Surrogate-model predictions

Compound, Theory, Remark, Result
film of Mo₃Ge(100) on MgSc₂S₄(100), ML-estimated r2SCAN+rVV10, this method failed a lab check: work of separation, interface separation energy 1.5 J/m^2
film of Mo₅Ge₃(100) on t-ZrO₂(001), ML-estimated r2SCAN+rVV10, this method failed a lab check: work of separation, interface separation energy 1.5 J/m^2
Al3Sc(111) on K-ended KMgF3(001) (cubic perovskite structure), ML-estimated r2SCAN+rVV10, this method failed a lab check: a work of adhesion's change between two substrates, work of interfacial separation per unit area 0.3 J/m^2
film of Zn(0001) on ZrB₁₂(100), ML-estimated r2SCAN+rVV10, -, interface separation energy 2 J/m^2